Machine-learning estimates, not calculations

formula & theory & remark & result \\
\hline
R-3m As(0001) on P6/mmm ZrB2(0001) & surrogate r2SCAN+rVV10 & - & work of separation per unit area 2.15 J m⁻² \\
P4/mmm NbRu(111) deposited on P-421c Pd4Se(001) & surrogate r2SCAN+rVV10 & - & work of separation per unit area 4.81 J m⁻² \\
R-3m As(0001) deposited on Fm-3m HfC(100) & surrogate r2SCAN+rVV10 & - & work of separation per unit area 0.86 J m⁻² \\
P63/mmc Ru(10-11) deposited on Pnma SrCaSn(100) & surrogate r2SCAN+rVV10 & this method failed a lab check: work of separation & work of separation per unit area 1.84 J m⁻² \\
P42/nmc ZrO2(100) deposited on F-43m BN(110) & surrogate r2SCAN+rVV10 & - & work of separation per unit area 2.4 J m⁻² \\
P63/mmc ZrNi3(10-11) on P4/mmm CoPt(101) & surrogate r2SCAN+rVV10 & - & work of separation per unit area 4.09 J m⁻² \\
P63/mcm Y5Ge3(0001) deposited on Fm-3m SrF2(111) & surrogate r2SCAN+rVV10 & this method failed a lab check: work of separation & work of separation per unit area 0.87 J m⁻² \\
I41/amd Sn(100) deposited on I41/amd BaCu2O2(100) & surrogate r2SCAN+rVV10 & this method failed a lab check: work of separation & work of separation per unit area 0.88 J m⁻² \\
R-3 Mo3Te4(10-11) deposited on R-3 MgPdF6(01-12) & surrogate r2SCAN+rVV10 & this method failed a lab check: work of separation & work of separation per unit area 0.75 J m⁻² \\
P63/mcm Zr5Si3(10-11) on P63/mcm Sc5Ge3(10-11) & surrogate r2SCAN+rVV10 & - & work of separation per unit area 2.96 J m⁻² \\
MgF2(100)/CoAl(110) interface & surrogate r2SCAN+rVV10 & this method failed a lab check: a work of adhesion's change between two substrates & interface separation energy 0.4 J m⁻² \\
P4/mmm MnPt(001) deposited on Fm-3m Rh(100) & surrogate r2SCAN+rVV10 & - & work of separation per unit area 5.03 J m⁻² \\